# Neural-network predictions for materials that may not exist (not calculations)

ML-r²SCAN on a learned potential's paths predicts that Mg migration by the interstitial mechanism in Mg5Nb2 (Ibam) (path: the easiest) has a diffusion energy barrier of 0.10 eV.
ML-HSE06 gives K7CaSi8O7N9 (#1) a predicted E_g of 4.63 eV.
ML-r²SCAN+rVV10 gives Cs2V2Sn2RuO10 (#2) a predicted E_g of 0.74 eV.
ML-r²SCAN+rVV10 gives a cubic Ge (110)/cubic ZnS (110) stack (remark: this method failed a lab check) a work of separation per unit area of 1.49 J m-2.